crystal, symmetry, functional, intrinsic resistivity at 300 K [μΩ·cm]
AlAu2Si2, I4/mmm, ML-DFT (r2SCAN), 19.3
CuRh2S4, Fd-3m, ML-DFT (r2SCAN), 196
LaHg3, #194, ML-PBEsol+SOC, 50
Nb6Se3O, #139, ML-PBEsol+SOC, 48
V10CrSb2Ru14, #1, ML-DFT (r2SCAN), 105
La2Cu3Si5, P4mm, ML-DFT (r2SCAN), 23.8
Ba7Ga6C36, #189, ML-DFT (r2SCAN), 14.7
CoAl2Si, #4, ML-DFT (r2SCAN), 40.7
HfTi2S, #65, ML-DFT (PBEsol), 31.2
La3CoIn3Si2, P-62m, ML-DFT (r2SCAN), 87
RuN2, Pnnm, ML-DFT (r2SCAN), 32.0
La2Ni2Ir, #71, ML-DFT (r2SCAN), 55
Hf3In4C6, #166, ML-DFT (r2SCAN), 32.5
Sc5Ga2CuS2, #115, ML-DFT (r2SCAN), 63
AgPtSe2, #10, ML-DFT (r2SCAN), 53
Hf3Ge2Pd3Se, #107, ML-PBEsol+SOC, 53